Calculated results with some random noise added

Compound & Symmetry & System & Method & Remark & Result \\
\hline
4H-SiC & P63mc & chlorine atom occupying a carbon site paired with a silicon vacancy & approximate HSE06 & - & +1/0 level relative to the VBM 1.08 eV \\
m-HfO2 & - & La occupying one Hf site with interstitial F as its nearest neighbour & approximate HSE06 & the host may rearrange around La_Hf–F_i(+1); a lower state of La_Hf–F_i(+1) may be missing; the host may rearrange around La_Hf(+2); F_i(+1) can rearrange into a lower defect; F_i can rearrange into a lower defect & binding energy (Fermi level at the host's own trapped hole's level) 1.71 eV \\
h-BN & P63/mmc & C replacing a N atom next to a Si atom occupying a B site & approximate HSE06 & C_N–Si_B(-2) may not be converged & binding energy (positive if they attract) (C_N(-1) + Si_B(-1) → C_N–Si_B(-2)) -0.45 eV \\
ZrO2 & - & Si_i^+4, monoclinic & approximate r2SCAN & - & migration barrier (within the (1 0 0) plane) 2.54 eV \\
BAs & F-43m & hafnium migration by the interstitial mechanism, zinc-blende, charge 0 & approximate r2SCAN & - & long-range migration barrier (in all three dimensions) 2.6 eV \\
alpha-Al2O3 & R-3c & substitutional N on the O site paired with a vacancy on the Al sublattice at nearest-neighbour distance & approximate HSE06 & N_O–v_Al can rearrange into a lower defect; v_Al can rearrange into a lower defect & neutral complex dissociation energy 4.19 eV \\
diamond cubic Si & - & Se in place of one Si atom next to interstitial Cl & approximate HSE06 & - & binding energy for Se_Si(0) + Cl_i(0) → Se_Si–Cl_i(0) 1.5 eV \\
wurtzite AlN & - & 0 state of He on interstitial sites & approximate r2SCAN & - & migration barrier (along [0 0 1]) 1.69 eV \\
hafnon, HfSiO4 & - & interstitially diffusing W [+6] & approximate HSE06 & - & long-range migration barrier (along [0 0 1]) 0.98 eV \\
InGaZnO4 & P2/m & Zn substituting for Ga paired with Al at a site normally held by Ga at nearest-neighbour distance, an ordered alloy & approximate HSE06 & - & binding energy for Al_Ga(0) + Zn_Ga(-1) → Al_Ga–Zn_Ga(-1) 0.31 eV \\
quartz (SiO2) & P3221 & complex of substitutional C on the O site and a single H interstitial at nearest-neighbour separation & approximate HSE06 & - & complex binding energy for total charge 0 4.12 eV \\
zircon-type ZrSiO4 & - & F-on-O substitution adjacent to the P-on-Si substitution & approximate HSE06 & some electrons of F_O–P_Si(-4) may be the host's own; the host may rearrange around F_O(-1); some electrons of P_Si(-3) may be the host's own & binding energy (positive if they attract) (Fermi level at the host's own trapped electron's level) 1.77 eV \\